ML estimates for possibly hypothetical materials (not calculations)

Crystal; Symmetry; System; Theory; Remark; Result
orthorhombic Ca₃Mg₂Ag; Cmmm; -; ML-DFT (r2SCAN); -; average interband ε₂ between 800 and 2500 nm 13.3
GaP₁₋ₓSbₓ (x = 0.25)–MgS₁₋ₓSeₓ (x = 0.0625) heterointerface, coherently strained to (001)-oriented GaAs; -; -; ML-HSE06 + SOC; -; estimated energy gap of MgS₀.₉₃₇₅Se₀.₀₆₂₅ 4.35 eV
CuAu2AsSe4; I-4; -; ML-DFT (r2SCAN); -; DOS at the Fermi level (SOC included) 0.146 per eV per atom
BaYAuTeS2; Cmcm; -; ML-r2SCAN+rVV10; -; estimated minimum direct band gap with spin-orbit coupling 1.07 eV
cubic TmAl₃O₆; F4̄3m; -; ML-DFT (r2SCAN); 4f levels left out; estimated min. direct gap 5.32 eV
monoclinic La₆Ge₂TeSe₃; C2/m; -; ML-r2SCAN+rVV10; -; transverse sound velocity 2.46 km/s
monoclinic CuNi(SeO₄)₂; C2/m; for T = 300 K; ML-r2SCAN+U; -; median free path of the heat carriers 14.4 nm
orthorhombic Zn₄Ni₂IrRh₂W; Imm2; -; ML-DFT (r2SCAN); -; unscreened Drude plasma energy 3.52 eV